Machine-learning estimates.

ML-r2SCAN+rVV10 predicts that bilayer GeS2 (remark: this method failed a lab check) has a work of separation of 0.24 J m-2.